Output of a DFT surrogate (not first-principles results).

When Te vacancy in Mg2Ag4Te2C2Se3S3 (P-1) is calculated with ML-DFT-HSE06 (remark: further charges may be stable), the (0/-) thermodynamic transition level above the valence band edge is 1.23 eV.
When Y3MnAu12 (P4/mmm) is calculated with ML-DFT-r2SCAN, the estimated Eg is 0.00 eV.
When a dilute Bi solute in Pt (P63/mmc) is calculated with ML-DFT-r2SCAN, the heat of solution with respect to the pure elemental solute is 0.39 eV.
We ran ML-DFT-r2SCAN on RbCsMgBr2Cl2 (P21/c, no. 14) and found that its electronic part of the relative permittivity at the r²SCAN level is 2.52.
When the (01-12) strontium digermanide surface (P-3m1, no. 164) is calculated with ML-DFT-PBEsol, the surface formation energy is 0.68 J m⁻².
We ran ML-DFT-r2SCAN on K2BiPaO6 (C2/c, no. 15) and found that its effective mass of electrons is 0.85 m_0.
We ran an ML model of a learned potential on As24Te28Se48 glass and found that its specific mass is 4.74 g cm⁻³.
We ran ML-HSE06 with spin–orbit coupling on AlSb/In0.25Ga0.75Sb on InAs(110) (remark: this method failed a lab check) and found that its ΔEc (second layer relative to the first layer) is -0.42 eV.
When NaNbTe2 (Fmm2, no. 42) is calculated with ML-DFT-HSE06, the estimated Eg is 0.88 eV.
We ran ML-DFT-r2SCAN on Lu4NiPdO7 (P-3m1) and found that its estimated Eg is 0.88 eV.
When (La2O3)0.575(SrO)0.425 glass is calculated with ML-DFT-r2SCAN (remark: a learned potential made the glass), the energy of formation is -3.11 eV per atom.
We ran ML-DFT-HSE06 on Mn on Si's site in Si5O(PO4)6 (R-3) (remark: further charges may be stable) and found that its (0/-) thermodynamic transition level above the valence band edge is 1.99 eV.